Estimates, from a fitted model

# ML-estimated mean atomic volume [Å³ per atom]
Cs2FeP4O12, 15.59
Ge2KO7SrY, 15.34
orthorhombic NiSi4N6 (Pnnm), 10.60
Cu2As8Se3Br2, 25.1
H8PdC4.8B1.2N2Cl2, 11.69
Tb5Sb3C, 24.8
Sm5Mg5Al12Fe4O6, 16.09
triclinic HgH4C3NO2 (P-1), 10.92
SmAs5O12, 14.08
O24SeSr10V6, 13.74
Ba2H6I4O4F, 19.35
KSrF6, 15.95
Zr2ZnAgF11, 14.46
Ba5Ho8Ca4O21, 15.55
Gd(CuSn)2, 20.2
As2Pt3S8, 21.6